Surrogate-model predictions

According to ML-predicted HSE06, Li in place of one Hf atom paired with a Zr atom occupying a Hf site in monoclinic HfO2 has a binding energy (positive if they attract) (Fermi level at the conduction band's bottom) of -0.02 eV.

At the surrogate HSE06 level, Sb in place of one C atom next to a F interstitial in 4H-SiC shows a pair binding energy for a Fermi level at the conduction band's bottom of 0.88 eV.